## melt-quenched amorphous TiO2–SiO2–La2O3 (61.8 mol% TiO2, 25.8 mol% SiO2, 12.4 mol% La2O3)
ML-r2SCAN+rVV10 results
remark: a learned potential made the glass
mass density: 4.21 g/cc

## ordered Hf0.75Zr0.25Cu [R-3m, #166]
ML-DFT-r2SCAN results
bare plasma frequency ω_pl: 3.30 eV